compound & space group & method & total infrared intensity [km/mol] \\
\hline
GaSnSbO$_{6}$ & P-31c & ML-DFT-r2SCAN & 6434 \\
KNd(CO3)2 & Pc & ML-DFT-r2SCAN & 7808 \\
Ba4Ni3O10 & Cmce & ML-DFT-r2SCAN & 10735 \\
Ba2CeF8 & C2/m & ML-DFT-r2SCAN & 3281 \\
Ba$_{3}$InSe$_{4}$F & I4/mcm & ML-r2SCAN+rVV10 and r2SCAN & 2006 \\
xenotime-type lanthanum(III) phosphate & - & ML-DFT-r2SCAN & 5034 \\
LiNiHSO$_{5}$ & P2$_{1}$/c & ML-r2SCAN+U and HSE06 & 5615 \\
HfTiS$_{6}$ & Pm & ML-r2SCAN+rVV10 and r2SCAN & 2252 \\